The numbers that follow are not calculations or measurements: all are machine-learned estimates of what the specified method would give. Some random noise has been added.

The surrogate DFT (r2SCAN) data give the best-site segregation energy (interface minus semiconductor interior) for a substitutional As atom placed at the Ni₂B (relaxed from COD 1511265)-on-Ge(111) interface (remark: an idealized interface) as -0.6 eV.
Using surrogate DFT (r2SCAN), we find that the segregation energy (final minus initial energy as the dopant leaves the semiconductor interior for the best interface site) for Ti₃Rh₅ on Si(111) with the Ni interstitial at the interface (remark: an idealized interface) is about -1.9 eV.
In surrogate DFT (r2SCAN), the segregation energy (final minus initial energy as the dopant leaves the semiconductor interior for the best interface site) associated with a single Nb interstitial at the interface that Si(111) forms with Lu₃Si₅ (remark: an idealized interface) is -0.5 eV.
What does surrogate DFT (r2SCAN) give for the energy of segregation (dopant at the optimal interface site minus dopant in the semiconductor) of the Zn_i defect at the junction of Cd (hcp) and SiGe(110) (remark: an idealized interface)? -1.5 eV.
The surrogate DFT (r2SCAN) data give the segregation energy per atom (most stable interface position minus a position inside the semiconductor) for an interstitial Ti atom at an interface site in the Mo₃Ge (A15)/Si(111) stack (remark: an idealized interface) as -2.2 eV.
Using surrogate DFT (r2SCAN), we find that the best-site segregation energy (interface minus semiconductor interior) for one S atom in an interstitial position at the interface between WSi₂ and Si(100) (remark: an idealized interface) is -2.4 eV.
The interface segregation energy (lowest-energy interface site minus semiconductor bulk site) for an interface between Ta and Ge(111) containing a substitutional Ga atom (remark: an idealized interface), according to surrogate DFT (r2SCAN), is 0.0 eV.
